Estimates for ideal, clean interfaces

HfRu(100)/Sb(0001) by surrogate r2SCAN+rVV10 -> W_sep 2.65 J m-2
bcc W(110)/Ta5Ge3(110) by surrogate r2SCAN+rVV10 -> W_sep 5.45 J m-2